ML estimates for possibly hypothetical materials (not first-principles results):

Crystal, Space group, Theory, Result
Ta2V2Zn2Si3Ge3, P4/mmm, ML-r2SCAN, plasma frequency 2.57 eV
Ba2AlIn6Ge6Au3, P4/mmm, ML-r2SCAN, plasma frequency 3.93 eV
Al6Au2Rh, I4/mmm, ML-r2SCAN, plasma frequency 7.29 eV
Mg4In3Sn2, P-1, ML-r2SCAN, plasma frequency 6.79 eV
Ni4AuAl12, Im-3m, ML-r2SCAN, plasma frequency 4.88 eV
HgRh2Cu3, Cmcm, ML-r2SCAN, plasma frequency 3.74 eV
Sc6IrGa5, Cmmm, ML-r2SCAN, plasma frequency 2.52 eV
Ga4MgSr5, P4/mmm, ML-r2SCAN, plasma frequency 4.53 eV
Cu3Ca4Si, Pmm2, ML-r2SCAN, plasma frequency 3.31 eV
Bi6Zn8La3Se5, C2/m, ML-r2SCAN+rVV10, plasma frequency 2.76 eV
YTiW4, P-62m, ML-r2SCAN, plasma frequency 3.63 eV
PdNb2Ta, Cmmm, ML-r2SCAN, plasma frequency 5.88 eV
NiIrFeV, F-43m, ML-r2SCAN, plasma frequency 3.71 eV
Ir6CrMo, Pmn2_1, ML-r2SCAN, plasma frequency 4.47 eV
Mn5Ta4, I4/mmm, ML-r2SCAN, plasma frequency 2.95 eV
Ni2Cu8FeIn4Zn, R-3, ML-r2SCAN, plasma frequency 4.96 eV
Pt2Cu2Co4YSr8, C2/m, ML-r2SCAN, plasma frequency 1.69 eV
AlIn3Y3, C2/m, ML-r2SCAN, plasma frequency 2.43 eV
AlGa2Ni3, P-6m2, ML-r2SCAN, plasma frequency 5.62 eV
SrCoGa, Pnma, ML-r2SCAN, plasma frequency 1.93 eV
Mg6Ta6Fe15Co5B6, Cmmm, ML-r2SCAN, plasma frequency 1.86 eV
ZnAuTa2, Pmmm, ML-r2SCAN, plasma frequency 5.71 eV
SrCu23Ni8Rh7, P63mc, ML-r2SCAN, plasma frequency 2.76 eV
Ba5Pd2Bi, I4/mcm, ML-r2SCAN, plasma frequency 1.59 eV
AlRuBaP, P4/nmm, ML-r2SCAN, plasma frequency 4.16 eV
Au2Pd5Fe2, C2/m, ML-r2SCAN, plasma frequency 4.85 eV
Mn6Ir, Cmcm, "ML-r2SCAN, from the Fermi surface", mean plasma frequency 2.78 eV
GaAg3La, Cmcm, ML-r2SCAN, plasma frequency 3.91 eV
Pt4ScZrSi2, Amm2, ML-r2SCAN, plasma frequency 3.27 eV
GaZr4C2Ge, P-6m2, ML-r2SCAN, plasma frequency 3.99 eV
Be9Co2B, R3m, ML-r2SCAN, plasma frequency 2.94 eV
CaYCu2Sn2, P-3m1, ML-r2SCAN, plasma frequency 3.62 eV